Zr6Ta3Re6Ru2C8 [Amm2] / ML-r²SCAN / volume dependence of the magnetic moment, ∂ln m/∂ln V: 5.14
Sr6AlV2O12 [C2/m] / ML-r²SCAN / volume dependence of the magnetic moment, ∂ln m/∂ln V: 0.44
Y2ZnNiSe5 [R3m] / ML-r2SCAN+rVV10 / volume dependence of the magnetic moment, ∂ln m/∂ln V: 0.28
MnPS2I [C2/m] / ML-r2SCAN+rVV10 / volume dependence of the magnetic moment, ∂ln m/∂ln V: 0.09
Ca3MoP6Pt3O25 [P-1] / ML-r2SCAN+U / volume dependence of the magnetic moment, ∂ln m/∂ln V: 0.06
Fe7Ni2PtRh7 [C2/m] / ML-r²SCAN / volume dependence of the magnetic moment, ∂ln m/∂ln V: 0.43
PbMnCr2O8 [P-1] / ML-r2SCAN+U / volume dependence of the magnetic moment, ∂ln m/∂ln V: 0.20
Na2CuGaO4 [P2/m] / ML-r2SCAN+U / volume dependence of the magnetic moment, ∂ln m/∂ln V: 0.15
NiTa4Se8 [P6_3/mmc] / ML-r²SCAN / volume dependence of the magnetic moment, ∂ln m/∂ln V: 1.03
MgFeV(Br2O7)2 [P1] / ML-r2SCAN+U / volume dependence of the magnetic moment, ∂ln m/∂ln V: -0.02
VCoRu2 [P4/mmm] / ML-r²SCAN / volume dependence of the magnetic moment, ∂ln m/∂ln V: 4.66
Nb2PtNi [Amm2] / ML-r²SCAN / volume dependence of the magnetic moment, ∂ln m/∂ln V: 6.30
NaLiMnO3 [C2/m] / ML-r2SCAN+U / volume dependence of the magnetic moment, ∂ln m/∂ln V: 0.31
KMnBi12O23 [Cmme] / ML-r²SCAN / volume dependence of the magnetic moment, ∂ln m/∂ln V: 0.16
NiAuF5 [C2/c] / ML-r2SCAN+U / volume dependence of the magnetic moment, ∂ln m/∂ln V: -0.03
Ba2VAsO6 [P6_3mc] / ML-r²SCAN / volume dependence of the magnetic moment, ∂ln m/∂ln V: 0.21
La3Mo3Rh2 [I4/mmm] / ML-r²SCAN / volume dependence of the magnetic moment, ∂ln m/∂ln V: 4.25
Sc2Ru3Au [R-3m] / ML-r²SCAN / volume dependence of the magnetic moment, ∂ln m/∂ln V: 4.50
Pt2CoGa [P4/mmm] / ML-r²SCAN / volume dependence of the magnetic moment, ∂ln m/∂ln V: 0.57
ScZr3Co8 [R3m] / ML-r²SCAN / volume dependence of the magnetic moment, ∂ln m/∂ln V: 1.57
RhCo6Ge [P-6m2] / ML-r²SCAN / volume dependence of the magnetic moment, ∂ln m/∂ln V: 0.78
La2Cu [P-62m] / ML-r²SCAN / volume dependence of the magnetic moment, ∂ln m/∂ln V: 3.93
Sr4FeCrO8 [Cmmm] / ML-r2SCAN+U / volume dependence of the magnetic moment, ∂ln m/∂ln V: 0.19
Cr2Zn2Mg7 [C2/m] / ML-r²SCAN / volume dependence of the magnetic moment, ∂ln m/∂ln V: 0.52
GaV4C2In [P-6m2] / ML-r²SCAN / volume dependence of the magnetic moment, ∂ln m/∂ln V: 7.79
Ba2CuMoO6 [Fm-3m] / ML-r2SCAN+U / volume dependence of the magnetic moment, ∂ln m/∂ln V: 0.10
HfCo4Ir [F-43m] / ML-r²SCAN / volume dependence of the magnetic moment, ∂ln m/∂ln V: 0.67
Mg3CoS4 [Pm-3m] / ML-r2SCAN+U / volume dependence of the magnetic moment, ∂ln m/∂ln V: 0.19
Ag2CuZnF6 [P2_1/c] / ML-r²SCAN / volume dependence of the magnetic moment, ∂ln m/∂ln V: 0.04
Tb2Co2Si [Immm] / ML-r²SCAN (remark: 4f moments left out) / volume dependence of the magnetic moment, ∂ln m/∂ln V: 1.91
YbFe4Pa8 [I4/mmm] / ML-r²SCAN / volume dependence of the magnetic moment, ∂ln m/∂ln V: 6.34
Al12V3Fe4Co2 [P2/m] / ML-r²SCAN / volume dependence of the magnetic moment, ∂ln m/∂ln V: 2.30